Estimates for ideal, clean interfaces

Pm-3m BaSnO3(110) on Pn-3m Ag2O(110)
functional: ML-predicted r2SCAN+rVV10
interface separation energy: 1.09 J/m²

Im-3m W(100)/Pmn21 Te2SO7(110) interface
functional: ML-predicted r2SCAN+rVV10
remark: this method failed a lab check: work of separation
interface separation energy: 2.62 J/m²

P63/mmc Hf2S(0001)/R-3m RbSmO2(10-11) interface
functional: ML-predicted r2SCAN+rVV10
remark: this method failed a lab check: work of separation
interface separation energy: 0.95 J/m²

P42/mnm RuO2(101)/Fm-3m Ag(111) interface
functional: ML-predicted r2SCAN+rVV10
interface separation energy: 1.21 J/m²

La(111)/NaF(001) interface
functional: ML-predicted r2SCAN+rVV10
remark: this method failed a lab check: a work of adhesion's change between two substrates
work of interfacial separation per unit area: 0.5 J/m²

I4/mmm Ba2PbO4(001)/Fd-3m ZnRh2O4(100) interface
functional: ML-predicted r2SCAN+rVV10
interface separation energy: 1.83 J/m²

Pm-3m HoHg(111)/P63/mmc InSe(0001) interface
functional: ML-predicted r2SCAN+rVV10
remark: this method failed a lab check: work of separation
interface separation energy: 1.88 J/m²

P6222 NbGe2(10-10)/Pm-3n Mo3Ga(100) interface
functional: ML-predicted r2SCAN+rVV10
interface separation energy: 4.4 J/m²